Y₂ZnSi₂ (space group I4̄, tetragonal); ML-DFT (r2SCAN); bulk modulus: 84 GPa
orthorhombic aluminum tungstate, nitrogen atom occupying an oxygen lattice site (NO); ML-hybrid DFT (HSE06) (remark: further charges may be stable); transition level above valence band (+1/0): 1.17 eV
tin monosulfide (space group Pnma, orthorhombic), vacancy-mediated sulfur self-diffusion, ion charge: -2, path: the easiest; ML-HSE06 on a learned potential's paths; migration barrier: 0.63 eV
LaAs3O9 (space group Pnma), La and As on each other's sites, charge: 0; ML-DFT (r2SCAN); energy to exchange two nearby atoms: 4.57 eV
NbSn₇ (112) (space group P4/mmm, tetragonal); ML-DFT (r2SCAN); work function: 4.15 eV
lanthanum aluminate (space group R3̄c, rhombohedral), magnesium atom occupying a lanthanum lattice site (MgLa); ML-r2SCAN with HSE06 band edges (remark: further charges may be stable); transition level above valence band (0/-1): 0.69 eV
SrBi₂O₄ (100) [C2/m] on top of Al₂O₃ (0001) [R3̄c]; ML-r2SCAN+rVV10 (remark: this method failed a lab check); work of separation: 1.05 J/m²
Zn₂WO₄ (space group C2/c, monoclinic), indium atom occupying a zinc lattice site (InZn); ML-r2SCAN with HSE06 band edges (remark: further charges may be stable); transition level above valence band (0/-1): 1.02 eV
RuCu₂O₂ (space group I4₁/amd, tetragonal), nitrogen atom occupying an oxygen lattice site (NO); ML-r2SCAN with HSE06 band edges (remark: further charges may be stable); transition level above valence band (0/-1): 0.73 eV
Ag₁₂TeO₇ (space group R3̄, rhombohedral); ML-hybrid DFT (HSE06); predicted band gap: 0.00 eV
SnIrS (space group C2, monoclinic); ML-DFT (r2SCAN); electronic permittivity by r2SCAN: 19.5
Zr₃Ti₃WN₆O₆ (space group Cc, monoclinic); ML-DFT (r2SCAN); predicted band gap: 1.79 eV
TiPtPb (space group F4̄3m, cubic); ML-DFT (r2SCAN); hole mass: 1.07 m_e
P63/mmc Mg(0001) on I4/mmm Ca4P2O(001); ML-r2SCAN+rVV10 with HSE06 band edges (remark: this method failed a lab check); electron barrier: 0.41 eV
IrSi on AlGaSb2(110); ML-DFT (r2SCAN); interface energy: 0.87 J/m²
HgC2NH2Cl2 (space group P-1); ML-r2SCAN+rVV10; formation energy: -0.29 eV per atom
Ag2HgSnTe2S2 (space group P1), (011) surface; ML-r2SCAN+rVV10; surface energy: 0.36 J/m²
1T-TaSe₂/ML GaS; ML-r2SCAN+rVV10 with HSE06 band edges (remark: this method failed a lab check); electron barrier: 1.41 eV
Na₂DySO₄(PO₄) (space group Ibca, orthorhombic); ML-DFT (r2SCAN); electron effective mass: 0.58 electron masses
interface of In₀.₆₂₅Al₀.₂₅Ga₀.₁₂₅As with Hg₀.₀₆₂₅Cd₀.₉₃₇₅S₀.₇₅Se₀.₂₅, strained to InP (110); ML-HSE06+SOC (remark: this method failed a lab check); electron barrier from the first layer into the second: -0.28 eV
Cu₂ZnSnO₄ (111̄) (space group P2/m, monoclinic); ML-RPBE; adsorption energy of S by RPBE: 0.50 eV
RaMnOF4 (space group Fdd2), (310) surface, from the bulk band edges; ML-r2SCAN+U; ionization energy: 7.35 eV
CsMn3F9 (space group P6/mmm); ML-r2SCAN+U; formation energy: -2.90 eV per atom
amorphous Zr₀.₆₆Sr₀.₂₅Hf₀.₀₉O₁.₇₅; ML-r2SCAN+rVV10 (remark: a learned potential made the glass); formation energy: -3.61 eV/atom
TlZrI₅ (space group C2/c, monoclinic); ML-r2SCAN+rVV10; predicted band gap: 1.75 eV
PbK₂SiS₄ (101̄1) (space group P3₂21, trigonal); ML-DFT (r2SCAN); surface energy: 0.26 J/m²
CaCd₂Se₂S (space group Imm2, orthorhombic); ML-hybrid DFT (HSE06); predicted band gap: 2.49 eV
two-layer SiC₂S₂O₆F₆ slab; ML-r2SCAN+rVV10 (remark: this method failed a lab check); work of separation: 0.135 J/m²
CoSc/a-HfSiO₄; ML-DFT (r2SCAN) (remark: a learned potential made the glass); unrelaxed work of separation: 2.56 J/m²
VCu₄Au₅ (110) (space group P4/mmm, tetragonal); an ML model of the study of adsorption in HSE06 (starting from r2SCAN's structures); adsorption energy of F by HSE06: -0.74 eV
Al0.5625Ga0.4375As/Si0.03125Ge0.96875 on AlAs(110); ML-HSE06+SOC (remark: this method failed a lab check); hole barrier from the first layer into the second: -0.96 eV
Ba6In2O9 (space group I4/m); ML-r2SCAN, without spin-orbit coupling, over all directions; electron effective mass: 0.47 electron masses